Machine-learning estimates, not calculations

At the ML-predicted HSE06 level, lanthanum in place of one hafnium atom paired with a fluorine interstitial in monoclinic HfO2 [P21/c] (remark: shallow levels aren't counted) shows an energy of the 0/-2 transition above the valence band top of 1.69 eV.